Read every value below as a machine-learned estimate of what the stated method would give, not as a calculation or measurement. Some random noise has been added.

Question: For a Sb–Pt defect pair (Sb(Ge)–Pt(Ge)) in Ge, what is the binding energy of the complex (positive means attraction) for neutral defects in ML-HSE? Answer: 1.1 eV.
In this work, the relaxed separation work (lower of the values for leaving the impurity on the film or on the substrate) for the interface between Sn (100) and TaSi₂ (101̄1) containing a sheet density of 8.1e14 chromium atoms per cm² (remark: not checked against measurements) at the ML-r²SCAN level is 2.1 J/m2.
The ML-HSE prediction for the binding energy (positive if they attract) (between neutral defects) of a defect pair of lithium on the lanthanum site and a chromium interstitial defect (Li_La–Cr_i) in A-La2O3 is about 5.5 eV.
Q: What is the ML-r2SCAN+rVV10 work of adhesion (energy per area to part the interface into relaxed surfaces, leaving the impurity where the energy is lower) for Au (001) deposited over 4.7e14 atoms/cm² of sulfur on Pd₂Si (112̄1) (remark: this method has passed no lab check, and failed one on pairs that react)? A: about 1.30 J/m2.
The ML-r2SCAN+rVV10 result for the relaxed separation work (lower of the values for leaving the impurity on the film or on the substrate) of the Ag (111)/Ti-terminated Ti₅Si₃ (0001) interface with 6.3 atoms/nm² of fluorine (remark: this method has passed no lab check, and failed one on pairs that react) is 1.19 J/m2.
Turning to Li on C's site next to interstitial N in C (Fd-3m), the ML-HSE binding energy (positive if they attract) (between neutral defects) amounts to 8.1 eV.
Turning to PdCoO₂ (011̄2) covered first with boron at a coverage of 1/4 ML and then with Ru (0001) (remark: not checked against measurements), the ML-r²SCAN relaxed work of separation (impurity left on the energetically preferred surface) amounts to 2.4 J/m2.
For sulfur on the Si sublattice at the Si (100) face beneath a layer of La₅Si₃ (remark: an idealized interface), we find the ML-r²SCAN energy of segregation (dopant at the optimal interface site minus dopant in the semiconductor) to be about -4.5 eV.
The table lists the ML-HSE E_bind (neutral defects, energy released on pairing) for an O self-interstitial neighboring Co substituting for Ge (O(i)–Co(Ge)) in tetragonal germanium oxide as about 0.9 eV.
For the Eb (neutral pair from neutral constituents, energy released on pairing) of a Se–Al defect pair (Se_Ge–Al_i) in α-Ge, ML-HSE yields about 2.1 eV.
This section concerns an overlayer of In (101) on YAlO₃ (100) with an amount of hydrogen equivalent to 1.18 ML at the buried interface (remark: not checked against measurements), whose impurity-modified work of separation in ML-r²SCAN is 0.1 J/m2.
What does ML-r²SCAN give for the interface segregation energy (referenced to the dopant inside the semiconductor, negative if the best interface site attracts it) of the bismuth-on-Ge substitution at the plane of contact between Tl and Ge (100) (remark: an idealized interface)? about -1.3 eV.
Note on an interface between Au (fcc) and Si (111) containing arsenic at a site normally held by Si (remark: an idealized interface): bulk-to-interface transfer energy (dopant energy at the best interface site minus that in the semiconductor) with ML-r²SCAN is -0.8 eV.
At the ML-r2SCAN+rVV10 level, the relaxed separation energy per unit area for Sn (100) on CoSi₂ (110) with 10.0 hydrogen atoms per square nanometre where the two meet (remark: this method has passed no lab check, and failed one on pairs that react) is 0.98 J/m2.
Q: What is the ML-HSE binding energy of the complex (positive = bound) for neutral defects for interstitial Cu paired with interstitial Cl in cubic zinc selenide? A: 2.1 eV.
Note that the ML-r²SCAN interfacial segregation energy (energy at the preferred interface site, taking the semiconductor interior as zero) for one selenium atom in place of a host Ge atom at the Ge (111) face beneath a layer of Hf₂Ga₃ (remark: an idealized interface) is about -2.6 eV.
The value we adopt for the ML-r2SCAN+rVV10 interfacial work of separation of Nb₂O₅ (110) coated with Ni (001), with boron at 12.2 atoms per nm² at the boundary (remark: this method failed a lab check: a work of adhesion's change between two substrates) is about 2.4 J/m2.
